Estimated by a model fitted to DFT

Task: estimate the ML-DFT-HSE06 result for As_Zr-Al_Hf in HZO (Pc, No. 7) (ordered alloy structure) (remark: shallow levels aren't counted).
Answer: (0/1+) CTL above the VBM 0.9 eV

Task: estimate the ML-estimated DFT-HSE06 result for Sb on Si's site next to Zn on Si's site in diamond cubic Si (Fd-3m).
Answer: complex binding energy for (Sb_Si–Zn_Si)^{1-} formed from Sb_Si^{1+} + Zn_Si^{2-} (positive if bound) 1.2 eV

Q: What does ML-DFT-HSE06 give for Ga on S's site next to In on Zn's site in zinc-blende ZnS (F-43m) (remark: shallow levels aren't counted)?
A: The (1+/2+) CTL above the VBM is 0.43 eV.

Q: What does surrogate DFT-HSE06 give for Cl_Se-Ag_Zn in cubic zinc selenide?
A: The complex binding energy for (Ag_Zn–Cl_Se)^{0} formed from Ag_Zn^{1-} + Cl_Se^{1+} (positive if bound) is 0.74 eV.